Learned estimates of DFT results for known or invented materials:

Calculations on Mg13NbV6F40 (Pmmm) with ML-HSE06 yield an electronic polarisability of 35.5 Å³ per formula unit.

With ML-HSE06, we obtain for CaSeO3 (P21/m) an electronic polarisability of 7.0 Å³ per formula unit.